Estimated by a model fitted to DFT

ML-HSE06 run on corundum (Al2O3), Nb atom occupying an Al site paired with Re at an Al site finished: complex binding energy, Nb_Al(+2) + Re_Al(+4) → Nb_Al–Re_Al(+6) = -2.84 eV
ML-estimated HSE06 run on 4H-SiC, Cu_i defect next to Te on the C sublattice finished: reaction energy gain for Te_C(0) + Cu_i(+1) → Te_C–Cu_i(+1) = 0.97 eV
ML-predicted HSE06 run on monoclinic HfO2, Ti occupying one Hf site directly beside an interstitial K atom finished: binding energy (positive if they attract) (Ti_Hf(-2) + K_i(+1) → Ti_Hf–K_i(-1)) = 1.14 eV
surrogate HSE06 run on diamond cubic Si, silicon vacancy paired with a nickel atom at an interstitial site finished: binding energy when E_F lies at the conduction band's bottom = 1.5 eV
surrogate HSE06 run on cubic In2O3, nearest-neighbor pair of a H interstitial and substitutional Ta on the In sublattice finished: binding energy (positive if they attract) (Ta_In(+2) + H_i(+1) → Ta_In–H_i(+3)) = -0.59 eV
ML-predicted HSE06 run on 2H-WSe2, single Ge atom replacing W immediately neighbouring an interstitial C atom finished: defect-pair binding energy for Ge_W(-1) + C_i(+2) → Ge_W–C_i(+1) = 1.51 eV
ML-HSE06 run on zinc-blende SiGe (F-43m), complex of a single Zn atom replacing Ge and one B atom in place of a host Si atom at nearest-neighbour separation, an ordered alloy finished: binding energy for B_Si(-1) + Zn_Ge(-2) + h⁺ → B_Si–Zn_Ge(-2) = -0.44 eV
estimated HSE06 run on β-Ga2O3, S substituting for O adjacent to a single Cr interstitial finished: complex binding energy for total charge 0 = 0.14 eV
ML-HSE06 run on wurtzite ZnO, complex of germanium on the zinc site and nitrogen at an oxygen site finished: binding energy at E_F = mid-gap = 1.77 eV
ML-predicted HSE06 run on A-type La2O3, hydrogen atom at an interstitial site beside a Nb_La substitution finished: binding energy of the -1 complex = 0.28 eV
ML-estimated HSE06 run on β-Si3N4 (P63/m), 1NN complex of substitutional B on the Si site with Li at an interstitial site finished: binding energy with the Fermi level at mid-gap = 1.13 eV
estimated HSE06 run on zinc-blende InP, Ga at a site normally held by P with As at a site normally held by P as its nearest neighbour finished: reaction energy gain for As_P(0) + Ga_P(0) → As_P–Ga_P(0) = 0.23 eV
ML-estimated HSE06 run on cubic BN, Be on B's site next to Zr on B's site finished: energy released by the reaction Be_B(-1) + Zr_B(-1) → Be_B–Zr_B(-2) = -0.31 eV
surrogate HSE06 run on diamond, Ni interstitial beside S at a C site finished: pair binding energy (S_C(0) + Ni_i(0) → S_C–Ni_i(0)) = 2.37 eV
ML-HSE06 run on monoclinic ZrO2 (P21/c), complex of the O vacancy and a Mn interstitial finished: binding energy (positive if they attract) (v_O(0) + Mn_i(0) → v_O–Mn_i(0)) = 1.05 eV
ML-predicted HSE06 run on α-quartz SiO2, Be atom occupying a Si site next to a vacant Si site finished: energy lowering upon pairing, Be_Si(0) + v_Si(0) → Be_Si–v_Si(0) = 2.36 eV
surrogate HSE06 run on HfSiO4 (I41/amd), 1NN complex of substitutional Zn on the Si site with a single In atom replacing Si finished: binding energy (positive if they attract) (In_Si(0) + Zn_Si(0) → In_Si–Zn_Si(0)) = 0.64 eV
ML-predicted HSE06 run on wurtzite BeO, nearest-neighbour pair of K at a site normally held by Be and Re at a site normally held by Be finished: stabilization energy of the pair in K_Be(-1) + Re_Be(+3) → K_Be–Re_Be(+2) = 2.09 eV
surrogate HSE06 run on wurtzite GaN (P63mc), nearest-neighbour configuration of the Si-on-Ga substitution and K at an interstitial site finished: pair binding energy at total charge +2 = -0.46 eV
ML-estimated HSE06 run on wurtzite AlN, nearest-neighbor pair of scandium substituting for aluminum and a P_N substitution finished: binding energy (positive if they attract) (Fermi level at the conduction band's bottom) = -0.1 eV
surrogate HSE06 run on cubic GaAs, substitutional F on the As site immediately neighbouring Be occupying one Ga site finished: complex binding energy for total charge +1 = 1 eV
ML-predicted HSE06 run on HfZrO4 (Pc), Ga_Zr-La_Zr complex, an ordered alloy finished: binding energy (attraction positive) for Ga_Zr(-1) + La_Zr(-1) → Ga_Zr–La_Zr(-2) = 0.13 eV
ML-estimated HSE06 run on 2H-MoS2, first-neighbour pair formed by substitutional As on the Mo site and the Sn_Mo substitutional defect finished: binding energy (positive if they attract) (Fermi level at mid-gap) = 0.04 eV
ML-estimated HSE06 run on zinc-blende GaSb, O on Sb's site next to interstitial C finished: binding energy of the -1 complex = 1.53 eV